Machine-learning estimates, not calculations

- monoclinic HfO2 [P21/c], complex of an extra O atom between lattice sites and one Co atom in an interstitial position at nearest-neighbour separation: ML-estimated HSE06 neutral complex dissociation energy 3.4 eV
- 3C-SiC, bismuth substituting for carbon next to palladium in place of one carbon atom: ML-predicted HSE06 binding energy (positive if they attract) (Bi_C(+1) + Pd_C(0) → Bi_C–Pd_C(+1)) 0.34 eV